Estimates for ideal, clean interfaces

ML-predicted r²SCAN+rVV10 gives orthorhombic Cu3Sn(100) with an orthorhombic PdSi(011) overlayer a work of separation of 2.23 J/m². ML-predicted r²SCAN+rVV10 predicts that orthorhombic BaH2(100) with an orthorhombic Ru4Si3(001) overlayer (remark: this method failed a lab check: work of separation) has a work of separation of 1.91 J/m². ML-predicted r²SCAN+rVV10 predicts that orthorhombic Ag2GeS3(100) with a rock-salt LiI(100) overlayer has a work of separation of 0.24 J/m². ML-predicted r²SCAN+rVV10 predicts that La(001) on MoSi2(001) (molybdenum disilicide structure) (remark: this method has passed no lab check, and failed one on pairs that react) has a work of separation of 3.22 J/m². ML-predicted r²SCAN+rVV10 predicts that rhombohedral RbDyS2(10-14) with a tetragonal HfO2(100) overlayer has a work of separation of 1.01 J/m². ML-predicted r²SCAN+rVV10 predicts that β-Mo2N(100) with an α-Pa(110) overlayer has a work of separation of 4.14 J/m². ML-predicted r²SCAN+rVV10 predicts that cubic CsH(100) with an orthorhombic Nb2B3(010) overlayer (remark: this method failed a lab check: work of separation) has a work of separation of 1.02 J/m². ML-predicted r²SCAN+rVV10 gives cubic HoTl(100) with an orthorhombic HfSi(210) overlayer a work of separation of 2.68 J/m². ML-predicted r²SCAN+rVV10 predicts that tetragonal RbAgO(110) with a tetragonal ThOTe(001) overlayer has a work of separation of 0.31 J/m². ML-predicted r²SCAN+rVV10 predicts that P4/mmm FePt(101) on Pna21 ZnGeN2(010) (remark: this method failed a lab check: work of separation) has a work of separation of 1.92 J/m². ML-predicted r²SCAN+rVV10 gives P63/mmc Zn(0001) on R-3m RbLuSe2(10-14) (remark: this method failed a lab check: work of separation) a work of separation of 0.49 J/m². ML-predicted r²SCAN+rVV10 gives tetragonal BaWO4(001) with a cubic PbTiO3(110) overlayer a work of separation of 0.75 J/m². ML-predicted r²SCAN+rVV10 gives orthorhombic PbO(100) with an orthorhombic Ir3Si4(100) overlayer (remark: this method failed a lab check: work of separation) a work of separation of 0.6 J/m². ML-predicted r²SCAN+rVV10 gives C2/c GdNbO4(010) on P21/c TaON(111) a work of separation of 1.08 J/m². ML-predicted r²SCAN+rVV10 predicts that orthorhombic Pd3B(001) with a monoclinic MoO2(100) overlayer has a work of separation of 1.54 J/m². ML-predicted r²SCAN+rVV10 gives orthorhombic Li2PdO2(001) with a bcc Na(110) overlayer (remark: this method failed a lab check: work of separation) a work of separation of 0.78 J/m². ML-predicted r²SCAN+rVV10 gives Pnma CaZrO3(010) on P42/nmc ZrO2(001) a work of separation of 1.81 J/m². ML-predicted r²SCAN+rVV10 predicts that cubic LaMg(100) with a tetragonal WSi2(110) overlayer has a work of separation of 2.8 J/m². ML-predicted r²SCAN+rVV10 gives tetragonal K2HgO2(001) with a tetragonal MoO2(001) overlayer (remark: this method failed a lab check: work of separation) a work of separation of 0.79 J/m². ML-predicted r²SCAN+rVV10 predicts that Fd-3m LaNi2(100) on I4/mmm Ca4P2O(001) (remark: this method failed a lab check: work of separation) has a work of separation of 1.48 J/m². ML-predicted r²SCAN+rVV10 predicts that Pnma Cr3C2(100) on Fm-3m CaF2(110) (remark: this method failed a lab check: work of separation) has a work of separation of 1.25 J/m². ML-predicted r²SCAN+rVV10 predicts that C49 ZrSi2(010) with a C15 HfMo2(100) overlayer has a work of separation of 5.17 J/m². ML-predicted r²SCAN+rVV10 gives cubic Pd3Sn(100) with a cubic TiIr3(110) overlayer a work of separation of 4.42 J/m². ML-predicted r²SCAN+rVV10 predicts that P21/m V2O5(001) on Fm-3m LiCl(100) has a work of separation of 0.22 J/m². ML-predicted r²SCAN+rVV10 gives Pm-3m LaSn3(111) on P63/m Nb3Se4(11-20) a work of separation of 0.93 J/m². ML-predicted r²SCAN+rVV10 gives Pa-3 MgTe2(100) on P63mc CdS(11-20) a work of separation of 0.92 J/m². ML-predicted r²SCAN+rVV10 predicts that rhombohedral AlF3(0001) with a cubic Na2S(111) overlayer has a work of separation of 1.02 J/m². ML-predicted r²SCAN+rVV10 predicts that M'-GdTaO4(001) with a tetragonal Pd4S(100) overlayer (remark: this method failed a lab check: work of separation) has a work of separation of 1.3 J/m². ML-predicted r²SCAN+rVV10 gives hexagonal MoC(10-10) with a tetragonal Fe2B(101) overlayer a work of separation of 4.57 J/m². ML-predicted r²SCAN+rVV10 predicts that c-BN(100) with a cubic Fe3O4(100) overlayer (remark: this method failed a lab check: work of separation) has a work of separation of 2.01 J/m². ML-predicted r²SCAN+rVV10 predicts that monoclinic Ga2O3(100) with a rhombohedral TlBiS2(10-14) overlayer has a work of separation of 0.56 J/m². ML-predicted r²SCAN+rVV10 predicts that Rh(111) on rock salt-type BaO(110) (remark: this method failed a lab check: a work of adhesion's change between two substrates) has a work of separation of 1.52 J/m².